compound  symmetry  theory  estimated least direct gap [eV]
Li10MnO6  Pc  ML-r²SCAN+U  3.3